Estimates from a network trained on simulations for known or invented materials (not calculations).

Formula & Functional & Remark & Result \\
\hline
H-terminated diamond(110)–YPd3 interface & ML-r²SCAN & - & interface energy 0.31 J/m² \\
TlTi on amorphous SiO2 & ML-r²SCAN & a learned potential made the glass & unrelaxed work of separation 0.26 J/m² \\